# Approximate values from a learned model for real and hypothetical materials (not first-principles results)

ZnGa2Se4 [I-4], N on Se's site by ML-r2SCAN with HSE06 band edges (remark: further charges may be stable) -> trap level Et − Ev (0/1−) 0.81 eV